- monoclinic C₆H₆BrCaNO₄ in P2₁/c, No. 14: ML-r²SCAN+rVV10 shifted to the HSE06 gap predicted onset above band gap 0.06 eV
- triclinic Ge1 Li3 S5 Se3 V1 in P1̄, No. 2: ML-r²SCAN+rVV10 shifted to the HSE06 gap predicted onset above band gap 0.10 eV
- tetragonal Ga2 Se4 Te1 in I4/m, No. 87: ML-r²SCAN+rVV10 shifted to the HSE06 gap predicted onset above band gap 0.32 eV
- triclinic Be1 Ge2 P10 Si2 Sr8 in P1̄, No. 2: ML-r²SCAN+rVV10 shifted to the HSE06 gap predicted onset above band gap 0.28 eV
- monoclinic C₈H₈Cl₂CoO₂S₂ in C2/c, No. 15: ML-r²SCAN+rVV10 shifted to the HSE06 gap predicted onset above band gap 0.08 eV
- GdNbO2(SeO3)2 in Cmce: ML-r²SCAN shifted to the HSE06 gap predicted onset above band gap 0.26 eV
- orthorhombic Br3 F6 H9 Nb2 O2 Si3 in P222₁, No. 17: ML-r²SCAN+U+rVV10 shifted to the HSE06 gap predicted onset above band gap 0.07 eV
- monoclinic La5 Nb2 O12 in C2/m, No. 12: ML-r²SCAN shifted to the HSE06 gap predicted onset above band gap 0.08 eV
- triclinic F8 Ge2 K1 Mo1 in P1̄, No. 2: ML-r²SCAN+U shifted to the HSE06 gap predicted onset above band gap 0.23 eV
- orthorhombic Ag10 F35 Pb6 in Cmc2₁, No. 36: ML-r²SCAN shifted to the HSE06 gap predicted onset above band gap 0.04 eV
- CaIrSiO6 in P-31c: ML-r²SCAN shifted to the HSE06 gap predicted onset above band gap 0.11 eV
- KGaV4O12 in C2/m: ML-r²SCAN shifted to the HSE06 gap predicted onset above band gap 0.11 eV
- NaKNH in Pnma: ML-r²SCAN shifted to the HSE06 gap predicted onset above band gap 0.13 eV
- tetragonal Mn4 O21 Sr5 Y8 in I4/m, No. 87: ML-r²SCAN+U shifted to the HSE06 gap predicted onset above band gap 0.71 eV
- Na2Al2AsPH2 in P63mc: ML-r²SCAN shifted to the HSE06 gap predicted onset above band gap 0.59 eV
- rhombohedral Ag1 Dy1 Se2 in R3̄m, No. 166: ML-r²SCAN shifted to the HSE06 gap (remark: 4f levels left out) predicted onset above band gap 0.79 eV
- monoclinic C1 La2 Mg1 O6 in C2/m, No. 12: ML-r²SCAN shifted to the HSE06 gap predicted onset above band gap 0.58 eV
- MgCrO(AsO4) in C2/c: ML-r²SCAN+U shifted to the HSE06 gap predicted onset above band gap 0.31 eV
- orthorhombic Ca2 Nb2 O7 in Cmc2₁, No. 36: ML-r²SCAN shifted to the HSE06 gap predicted onset above band gap 0.37 eV
- monoclinic Ca1 H2 O8 S2 in P2₁/c, No. 14: ML-r²SCAN+U shifted to the HSE06 gap predicted onset above band gap 0.98 eV
- monoclinic Ba1 Li1 P1 S11 Ta2 in P2₁, No. 4: ML-r²SCAN+rVV10 shifted to the HSE06 gap predicted onset above band gap 0.10 eV
- Ba3GeO in Pnma: ML-r²SCAN+rVV10 shifted to the HSE06 gap predicted onset above band gap 0.07 eV
- monoclinic As1 Sb2 Te6 Tl3 in C2/m, No. 12: ML-r²SCAN+rVV10 shifted to the HSE06 gap predicted onset above band gap 0.50 eV
- Ag3CrF6 in P21/c: ML-r²SCAN+U shifted to the HSE06 gap predicted onset above band gap 0.68 eV
- trigonal Ca1 H6 La1 Na1 in P3, No. 143: ML-r²SCAN shifted to the HSE06 gap predicted onset above band gap 0.30 eV
- monoclinic Ge1 S4 Tl2 in C2/m, No. 12: ML-r²SCAN+rVV10 shifted to the HSE06 gap predicted onset above band gap 0.31 eV
- triclinic Bi1 Cl6 H1 K2 in P1, No. 1: ML-r²SCAN+rVV10 shifted to the HSE06 gap predicted onset above band gap 0.12 eV
- monoclinic As1 Se1 Si1 in C2, No. 5: ML-r²SCAN+rVV10 shifted to the HSE06 gap predicted onset above band gap 0.33 eV
- rhombohedral Ag1 Nb1 P2 Se6 in R3̄, No. 148: ML-r²SCAN+rVV10 shifted to the HSE06 gap predicted onset above band gap 0.11 eV
- TiFe2IrF12 in P1: ML-r²SCAN shifted to the HSE06 gap predicted onset above band gap 0.06 eV
- orthorhombic Cr1 Cs1 P2 Se6 Te1 in Pnma, No. 62: ML-r²SCAN+rVV10 shifted to the HSE06 gap predicted onset above band gap 0.13 eV
- orthorhombic F11 Hf2 Pr1 in Ibam, No. 72: ML-r²SCAN shifted to the HSE06 gap (remark: 4f levels left out) predicted onset above band gap 0.24 eV